monoclinic Rb3YPu2S6 (C2/m)
functional: ML-HSE06 hybrid DFT
estimated band gap: 2.51 eV

PbAs2 (P63/mmc)
functional: ML-G0W0 with spin-orbit coupling
estimated band gap: 0.18 eV

rhombohedral ordered Ga0.5Al0.5As (R3m), magnesium-for-gallium substitution (Mg_Ga)
functional: ML-DD-RSH-CAM
remark: further charges may be stable
transition level above valence band (0/-1): 0.02 eV

Na2SrMg(VO4)2 (C2/c)
functional: ML-r2SCAN meta-GGA
static dielectric constant: 11.0

orthorhombic Ba2Sr3Ca9 (Immm)
functional: ML-r2SCAN meta-GGA
estimated band gap: 0.00 eV

tetragonal Y6Sc4Ga5P15 (P-4m2)
functional: ML-HSE06 hybrid DFT
estimated band gap: 0.00 eV

rhombohedral Ni2N (R-3m)
functional: ML-optB86b-vdW
formation energy: 0.06 eV/atom

amorphous As37Si13Se19S31
functional: ML-r2SCAN+D3
remark: a learned potential made the glass
formation energy: -0.21 eV/atom

rhombohedral CdInPSe (R3m), vanadium-for-indium substitution
functional: ML-r2SCAN+rVV10 with HSE06 band edges
remark: further charges may be stable
transition level above valence band (0/-1): 1.65 eV

orthorhombic ZrCuInGa (Pmmm)
functional: ML-r2SCAN meta-GGA
shear modulus: 65 GPa

Pd (001) bonded to SnO (001)
functional: ML-r2SCAN+rVV10
remark: this method failed a lab check
work of separation: 2.36 J/m²

trigonal CuNb2CS2 (P3m1)
functional: ML-r2SCAN meta-GGA
phonon-limited resistivity at 300 K: 76 μΩ cm

Sn (100) bonded to ZrO2-terminated BaZrO3 (001)
functional: ML-r2SCAN+rVV10
remark: this method failed a lab check
work of separation: 0.66 J/m²

orthorhombic Ni2GeSb (Pbca)
functional: ML-r2SCAN meta-GGA
plasma frequency: 4.44 eV

monolayer phosphorene supported on TiN (100)
functional: ML-r2SCAN+rVV10
unrelaxed work of separation: 0.93 J/m²

tetragonal Ta2B (101) deposited on rhombohedral TlSbTe2 (10-11)
functional: ML-r2SCAN+rVV10
remark: this method failed a lab check
work of separation: 2.57 J/m²